Predictions of a model fitted to DFT for materials that may not exist (not first-principles results):

Crystal & Method & Remark & W$_{sep}$ [J/m²] \\
\hline
ζ-Fe2N-structured V$_{2}$C(110) with a Cu(111) overlayer & ML-r2SCAN+rVV10 & this method failed a lab check & 3.43 \\
CuZn(110) on WO3(−101) (monoclinic tungsten trioxide structure) & ML-r2SCAN+rVV10 & this method failed a lab check & 0.63 \\
Ti-ended aluminium diboride-structured TiB$_{2}$(0001) with a Pb(001) overlayer & ML-r2SCAN+rVV10 & this method failed a lab check & 2.74 \\
CrB-structured YSi(111) with a Pt(001) overlayer & ML-r2SCAN+rVV10 & this method failed a lab check & 4.52 \\